## W (space group Im-3m), dilute Ga impurity
ML-r²SCAN results
solution energy E_sol (elemental solute reference): 0.7 eV

## Sc (space group P6_3/mmc), dilute Be impurity
ML-r²SCAN results
solution energy E_sol (elemental solute reference): 0.1 eV

## bcc V, dilute Y impurity
ML-r²SCAN results
solution energy E_sol (elemental solute reference): 2.6 eV